Predictions of a model fitted to DFT for possibly hypothetical materials (not calculations).

| formula | symmetry | functional | effective mass (holes) [m_e] |
|---|---|---|---|
| Cs3Ti2ON3 | Pnma | ML-DFT-r2SCAN | 2.73 |
| rubidium zirconium lead fluoride (Rb4ZrPbF12) | P-3m1, no. 164 | ML-DFT-r2SCAN | 23.1 |
| lithium barium scandium selenide (LiBaScSe3) | Cmcm, no. 63 | ML-DFT-r2SCAN | 0.64 |
| magnesium tantalum cobalt fluoride (MgTaCoF7) | P2_1/c, no. 14 | ML-r2SCAN+U | 26.4 |
| aluminum niobium oxide (Al3NbO6) | P2_13, no. 198 | ML-DFT-r2SCAN | 6.8 |
| BiZn2O2(VO4) | Pnma | ML-DFT-r2SCAN | 2.77 |
| potassium tantalum oxide (K3Ta7O19) | P6_3/m, no. 176 | ML-r2SCAN+rVV10 | 3.9 |
| AsAu2BaTe4 | P-1, no. 2 | ML-r2SCAN+rVV10 | 0.70 |
| C2H4NaO6Se | P2/c, no. 13 | ML-r2SCAN+rVV10 | 9.4 |
| strontium bismuth cesium oxide (Sr3BiCsO6) | P2_1/c, no. 14 | ML-DFT-r2SCAN | 6.0 |
| bismuth ruthenium fluoride (BiRuF6) | R-3, no. 148 | ML-DFT-r2SCAN | 15.2 |
| SrSO4 | Cmcm | ML-DFT-r2SCAN | 4.2 |
| K6OBr4 | R-3c | ML-r2SCAN+rVV10 | 17.1 |
| Na3MoH8 | Imm2 | ML-DFT-r2SCAN | 12.4 |
| Rb2GaB5O10·4H2O | C222_1, no. 20 | ML-DFT-r2SCAN | 13.6 |
| OTeZn2 | P2_1, no. 4 | ML-r2SCAN+rVV10 | 0.62 |
| B2Be6In4O15 | Imm2, no. 44 | ML-DFT-r2SCAN | 3.18 |
| rubidium potassium cadmium fluoride (RbKCdF4) | I2_12_12_1, no. 24 | ML-DFT-r2SCAN | 1.98 |
| Sc2GeO4(CO3) | P-1 | ML-DFT-r2SCAN | 5.8 |
| C17H15ClO2 | P21 | ML-r2SCAN+rVV10 | 9.7 |
| strontium chromium molybdenum sulfide (Sr2CrMoS6) | P2_1/c, no. 14 | ML-r2SCAN+U | 1.58 |
| C10H10O4S2 | P-1, no. 2 | ML-r2SCAN+rVV10 | 4.2 |
| C6H6LiNO4 | P2_1/c, no. 14 | ML-r2SCAN+rVV10 | 9.7 |
| potassium barium zinc selenide (K2BaZn2Se4) | C2/m, no. 12 | ML-r2SCAN+rVV10 | 0.96 |
| yttrium metaborate (YB3O6) | Ibam, no. 72 | ML-DFT-r2SCAN | 1.88 |
| Ac2Zn2O5 | Pnma | ML-r2SCAN+rVV10 | 0.89 |
| LiO6P2Sc | P2, no. 3 | ML-DFT-r2SCAN | 3.17 |
| silver cesium zinc fluoride (AgCs2Zn2F7) | I4/mmm, no. 139 | ML-DFT-r2SCAN | 5.4 |
| F2Gd2O4TeY2 | R-3m, no. 166 | ML-DFT-r2SCAN | 0.76 |
| potassium magnesium aluminum arsenide (K2Mg11Al2As10) | Pnna, no. 52 | ML-r2SCAN+rVV10 | 1.04 |
| strontium indate (SrIn2O4) | P2_1/c, no. 14 | ML-DFT-r2SCAN | 3.7 |
| B2C12CdF8I2 | C2/c, no. 15 | ML-r2SCAN+rVV10 | 3.5 |